{"formula": "Ba2Mg2Ga4CoNi", "sg": "P2", "xc": "ML-r2SCAN", "sound velocity vT (shear mode) [km s⁻¹]": 2.39}